Estimated by a model fitted to DFT

ML-estimated HSE06 gives Li migration by the vacancy mechanism in GaP (F-43m) (zinc-blende, on Ga's site, paired with a vacancy of Ga, charge -5) a migration energy of 1.88 eV. estimated r2SCAN predicts that the Pt interstitial in the +2 charge state in GeO2 (P42/mnm) (rutile) has an activation energy for migration of 1.14 eV. ML-predicted HSE06 gives the Ti_Y-Zr_Y complex in bixbyite Y2O3 a binding energy (attraction positive) for Ti_Y(-1) + Zr_Y(-1) → Ti_Y–Zr_Y(-2) of 0.07 eV. surrogate r2SCAN gives Fe_Be + V_Be complex with charge 0 in BeO (P63mc) (wurtzite) a rate-limiting migration barrier of 2.54 eV. ML-predicted HSE06 predicts that substitutional P on the Hf site and a single O interstitial on neighbouring sites in monoclinic HfO2 (P21/c) has a reaction energy gain for P_Hf(-1) + O_i(-2) → P_Hf–O_i(-3) of 0.47 eV. ML-estimated HSE06 predicts that the Cr_i defect paired with an empty O lattice site at nearest-neighbour distance in monoclinic ZrO2 (remark: shallow levels aren't counted) has a location of ε(-1/-2) above the valence band edge of 5.01 eV. ML-HSE06 predicts that the first-neighbour pair formed by one Ga atom in place of a host W atom and Sb at a site normally held by W in 2H-WS2 (P63/mmc) (remark: shallow levels aren't counted) has a ε(0/-1) referenced to the valence band edge of 0.04 eV. estimated HSE06 predicts that interstitial cobalt beside a potassium atom occupying an aluminum site in wurtzite AlN (P63mc) (remark: shallow levels aren't counted) has a transition level above valence band (0/-1) of 2.74 eV. ML-HSE06 gives a complex of a Mg_Si substitution and Ta in place of one Si atom in ZrSiO4 (I41/amd) a pair binding energy at total charge -2 of 0.19 eV. ML-predicted HSE06 predicts that the nearest-neighbour pair of a single Co interstitial and the N interstitial in silicon has a binding energy (positive if they attract) (Co_i(+1) + N_i(0) → Co_i–N_i(+1)) of 0.89 eV. ML-HSE06 gives a nearest-neighbor pair of a Fe_i interstitial and a zirconium atom occupying a silicon site in alpha-quartz SiO2 (P3221) (remark: shallow levels aren't counted) a (+2/+1) level measured from the valence band maximum of 1.55 eV. ML-predicted HSE06 predicts that Cu_Zn–V_Zn pair, q = -3 in zinc-blende ZnTe has a migration barrier of 1.3 eV. estimated HSE06 predicts that the complex formed by vanadium at an interstitial site and a N-on-Ga antisite defect in GaN (gallium nitride) (remark: shallow levels aren't counted) has an E_c − ε(+2/+1) of 1.55 eV. surrogate HSE06 predicts that the silicon vacancy beside a B_Si substitution in beta-Si3N4 has a binding energy (positive if they attract) (B_Si(-1) + v_Si(-4) → B_Si–v_Si(-5)) of -1.72 eV. ML-predicted r2SCAN gives B atom at an interstitial site in ZrN (rock-salt) a migration barrier of 1.7 eV. estimated HSE06 predicts that Ta in interstitial configuration with charge +2 in InGaZnO4 (P2/m) (ordered crystalline) has a long-range migration barrier of 1.28 eV. ML-estimated HSE06 gives interstitial sodium beside a fluorine atom occupying an oxygen site in bixbyite In2O3 (Ia-3) a binding energy for all-neutral constituents of -0.33 eV. surrogate HSE06 predicts that the Be_Zr substitutional defect directly beside As at a site normally held by Hf in Hf0.5Zr0.5O2 in hafnia's polar orthorhombic form, with Hf and Zr in alternate (001) planes has a complex binding energy for total charge -1 of 0.83 eV. ML-predicted HSE06 gives the Be-on-Sc substitution adjacent to W occupying one Sc site in bixbyite Sc2O3 a binding energy for Be_Sc(-1) + W_Sc(0) → Be_Sc–W_Sc(-1) of 0.32 eV. surrogate r2SCAN gives Fe atom at an interstitial site, q = +1 in ZnO (P63mc) (wurtzite) an energy barrier for diffusion (excluding formation) of 0.46 eV. estimated r2SCAN gives interstitially diffusing Ga in the +3 charge state in zinc-blende AlAs an activation energy for migration of 1.16 eV. surrogate HSE06 gives a nearest-neighbor pair of a C_i interstitial and silicon on the carbon site in C (Fd-3m) a binding energy (positive if they attract) (between neutral defects) of 1.21 eV. ML-estimated HSE06 gives Ga replacing a Mo atom paired with a N atom occupying a S site in bulk 2H-MoS2 a binding energy (positive if they attract) (Ga_Mo(-1) + N_S(0) → Ga_Mo–N_S(-1)) of 0.21 eV. ML-estimated HSE06 gives the Cl_Se-Sn_W complex in 2H-WSe2 (P63/mmc) a binding energy evaluated at the conduction band's bottom of 1.15 eV. estimated HSE06 gives the nearest-neighbour pair of Be at a site normally held by Si and N at an interstitial site in 4H-SiC (P63mc) a E_B (neutral) of 3.46 eV. ML-HSE06 predicts that Ti substituting for Ga adjacent to the F_i defect in β-Ga2O3 has a Fermi-level-dependent binding energy at the conduction band's bottom of 0.32 eV. ML-HSE06 gives a complex of substitutional barium on the boron sublattice and a Lu_B substitution in cubic BN (remark: shallow levels aren't counted) a thermodynamic +1/0 level above the valence band of 1.68 eV. surrogate HSE06 predicts that a complex of chlorine on the oxygen site and phosphorus substituting for aluminum in theta-Al2O3 (C2/m) has an energy gain upon Cl_O(+1) + P_Al(-2) → Cl_O–P_Al(-1) of 2.43 eV. ML-estimated HSE06 gives substitutional N on the As sublattice next to a C_i interstitial in cubic GaAs (remark: shallow levels aren't counted) a thermodynamic charge transition level (0/-1) from the valence band of 1.18 eV. ML-estimated HSE06 gives the complex formed by carbon replacing oxygen and a vanadium interstitial in hexagonal La2O3 a binding energy (positive if they attract) (C_O(+1) + vanadium_i(+2) → C_O–vanadium_i(+3)) of 1.49 eV. ML-HSE06 gives a complex of Na substituting for Ti and an O atom at an interstitial site in rutile TiO2 (remark: shallow levels aren't counted) a transition level above valence band (-1/-3) of 1.01 eV. ML-HSE06 gives the nearest-neighbour configuration of one Sc atom in place of a host Ga atom and a single Cl atom replacing As in In0.5Ga0.5As, with In and Ga in alternate (001) planes (the real alloy is mostly random) a reaction energy gain for Cl_As(0) + Sc_Ga(0) → Cl_As–Sc_Ga(0) of 0.49 eV.